Values estimated by a neural network for real and hypothetical materials (not simulated directly)

We ran an ML model of a learned potential on amorphous Sb36Ge21S43 and found that its density is 4.3 g/cm³. When amorphous As28Ge15Se49Si8 is calculated with an ML model of a learned potential, the density is 4.0 g/cm³.